1. junction between Ge and Hg0.5Zn0.5S0.9375Se0.0625 (substrate: Hg0.25Cd0.75S(001)): ML-HSE06 with spin–orbit coupling (remark: this method failed a lab check) CBO (second layer relative to the first layer) -0.3 eV
2. junction between Ga0.9375In0.0625As and GaAs (substrate: GaAs(001)): ML-HSE06 with spin–orbit coupling (remark: this method failed a lab check) CBO (second layer relative to the first layer) 0.1 eV
3. junction between In0.9375Al0.0625As0.625P0.375 and GaP0.8125As0.1875 (substrate: InP(001)): ML-HSE06 with spin–orbit coupling (remark: this method failed a lab check) CBO (second layer relative to the first layer) 0.3 eV
4. junction between Ge0.34375Si0.65625 and Ge (substrate: ZnSe(110)): ML-HSE06 with spin–orbit coupling (remark: this method failed a lab check) CBO (second layer relative to the first layer) 0.2 eV
5. In0.6875Ga0.3125Sb/In0.125Al0.375Ga0.5Sb on InSb(001): ML-HSE06 with spin–orbit coupling (remark: this method failed a lab check) CBO (second layer relative to the first layer) 0.4 eV
6. junction between In0.5Ga0.5As0.9375Sb0.0625 and In0.5Al0.5As0.5P0.5 (substrate: InAs0.375P0.625(001)): ML-HSE06 with spin–orbit coupling (remark: this method failed a lab check) CBO (second layer relative to the first layer) 0.8 eV
7. junction between AlSb0.625As0.375 and Al0.3125In0.6875P (substrate: In0.9375Ga0.0625P(001)): ML-HSE06 with spin–orbit coupling (remark: this method failed a lab check) CBO (second layer relative to the first layer) -0.1 eV
8. junction between InP0.3125As0.6875 and Ga0.75In0.25Sb (substrate: GaSb(110)): ML-HSE06 with spin–orbit coupling (remark: this method failed a lab check) CBO (second layer relative to the first layer) 0.8 eV
9. Zn0.25Cd0.75Se/In0.375Al0.625As0.75P0.25 on GaP(001): ML-HSE06 with spin–orbit coupling (remark: this method failed a lab check) CBO (second layer relative to the first layer) 0.5 eV
10. Si0.25Ge0.6875Sn0.0625/Si0.875Sn0.125 on GaAs(110): ML-HSE06 with spin–orbit coupling (remark: this method failed a lab check) CBO (second layer relative to the first layer) -0.3 eV
11. junction between Al0.875In0.125P and In0.25Al0.125Ga0.625As0.875Sb0.125 (substrate: GaAs(001)): ML-HSE06 with spin–orbit coupling (remark: this method failed a lab check) CBO (second layer relative to the first layer) 0.1 eV
12. GaAs0.5Sb0.5/In0.625Al0.3125Ga0.0625As on InP(001): ML-HSE06 with spin–orbit coupling (remark: this method failed a lab check) CBO (second layer relative to the first layer) -0.2 eV